* Fm-3m LiI(111) on Pnma SrGd2O4(101): ML-r2SCAN+rVV10 with HSE06 band edges (remark: 4f levels left out) VBO (LiI relative to SrGd₂O₄) 0.7 eV
* trigonal W₄Sn₉Te₄O₁₉ (space group P3, #143): ML-HSE06+D3 heat of formation -1.5 eV atom⁻¹
* hexagonal AlZnLa₃S₇ (space group P6₃, #173): ML-r2SCAN clamped-ion dielectric permittivity ε(∞) 6.1
* D0a TaNi₃(010)/orthorhombic Ag₂BaSnS₄(001) stack: ML-r2SCAN+rVV10 with HSE06 band edges (remark: this method failed a lab check) electron injection barrier 0.9 eV
* monoclinic Ag₇Te₃Se (space group Cm, #8): ML-r2SCAN+rVV10 bulk modulus B0 47 GPa
* tetragonal ZrLi₄S₄ (space group I-42m, #121): ML-r2SCAN effective mass of electrons 1.4 m0
* KTaO₃/NaSb₀.₅Ta₀.₅O₃ interface, coherently strained to (001)-oriented NdScO₃: an ML model of a dielectric-dependent hybrid with spin–orbit coupling (remark: this method failed a lab check) VBO (KTaO₃ relative to NaTa₀.₅Sb₀.₅O₃) 0.3 eV
* RbBaBiF6 (space group P3): ML-HSE06 clamped-ion dielectric permittivity ε(∞) 2.6
* ML MoSe₂ supported on Pd(111): ML-r2SCAN+rVV10 ideal work of separation (unrelaxed) 1.3 J/m2
* body-centered tetragonal indium, dilute solid solution of cobalt: ML-r2SCAN solution energy E_sol (elemental solute reference) 1.5 eV
* monoclinic AlFeNi₂(20-1) slab (space group C2, #5): ML-RPBE ΔE_OH* (RPBE) -0.5 eV
* orthorhombic CuNb₂Ti₄Sb (space group Pmmm, #47): ML-r2SCAN+rVV10 shear modulus G 53 GPa
* triclinic CuCdAlMg₂As₆ (space group P-1, #2): ML-r2SCAN (remark: without LO-TO splitting) highest optical phonon frequency at Γ 329 cm⁻¹
* melt-quenched amorphous Sn₉S₉₁: ML-r2SCAN with HSE06's shift (remark: a learned potential made the glass; this method failed a lab check) predicted Tauc band gap 1.9 eV
* GaAs/AlSb₀.₃₁₂₅As₀.₆₈₇₅ interface, coherently strained to (001)-oriented GaAs: ML-HSE06 with spin–orbit coupling (remark: this method failed a lab check) CBO (AlAs₀.₆₈₇₅Sb₀.₃₁₂₅ relative to GaAs) 0.0 eV
* Al₂O₃/largely disordered HfZr interface: ML-r2SCAN (remark: a learned potential made the glass; this method failed a lab check) metal gate effective work function 3.6 eV